## SrSnO3/KTaO3 on Sr0.5Pb0.5SnO3(001)
an ML model of a dielectric-dependent hybrid + spin-orbit coupling results
remark: this method failed a lab check
conduction band offset ΔE_c (positive if lower in SrSnO3): -0.08 eV

## Fm-3m NaBr(110) on I-42d AgGaS2(103)
ML-r2SCAN+rVV10 with HSE06 band edges results
valence band offset ΔE_v (positive if lower in AgGaS2): -1.59 eV

## B1 La1 O5 Si1 (P31), point defect Y(La)
ML-r2SCAN with HSE06 band edges results
remark: further charges may be stable
acceptor ionization energy (1−/0): 6.08 eV

## Ge3 O19 Pm6 Sr1 Y2 (Pnma)
ML-DFT (r2SCAN) results
mean linear CTE at 300 K: 8.3 ppm/K

## Bi4Ta2O11 (P-1), (110) surface
ML-DFT (r2SCAN) results
specific surface energy: 0.61 J m⁻²

## Hf4Mo3Ta (P4/m), (211) surface
ML-DFT (r2SCAN) results
E_vac − E_F: 3.84 eV

## Ge3 Se1 Te5 (P21/c), temperature: 300
ML-DFT (r2SCAN) results
Tr(κ_L)/3 of the isotopically pure material at 300 K (BTE, r2SCAN functional): 0.58 W/(m·K)

## Ca1 Fe1 Si1(001) (P4/nmm)
ML-DFT (r2SCAN) results
H2O adsorption energy (r2SCAN): -0.57 eV

## Al1 Ba2 Sn2 (C2/m), interchange of one Al atom and one Sn atom, charge: 0
ML-DFT (r2SCAN) results
energy required to interchange two atoms on nearby lattice sites: 0.18 eV

## α-W (110)/Ag2ZnSnS4 (001) contact
ML-r2SCAN+rVV10 with HSE06 band edges results
remark: this method failed a lab check
electron barrier height: 0.52 eV

## Ge1 Si1 Zr1(001) (C2/c)
ML-DFT (LDA) results
specific surface energy: 1.79 J m⁻²

## F24 Mn1 P8 Ru1(100) (Cmm2)
ML-r2SCAN+rVV10 results
valence band maximum below the vacuum level: 5.78 eV

## LaAl0.5Sc0.5O3/KTa0.75Sb0.25O3 heterojunction grown on KTa0.75Sb0.25O3(001)
an ML model of a dielectric-dependent hybrid + spin-orbit coupling results
remark: this method failed a lab check
conduction band offset ΔE_c (positive if lower in LaAl0.5Sc0.5O3): -2.49 eV

## GeNb2MoS6 (P6322), (0001) surface, from the bulk band edges
ML-hybrid DFT (HSE06) results
valence band maximum below the vacuum level: 4.82 eV

## Cr8 O38 Ru8 Sr5 (Pmm2)
ML-r2SCAN+U results
rigidity modulus: 69 GPa

## non-crystalline 35.9Bi2O3-47.3BaO-9.9La2O3-6.9Nb2O5 (mol%)
ML-r2SCAN+rVV10 results
remark: a learned potential made the glass
mass density: 6.60 g/cm^3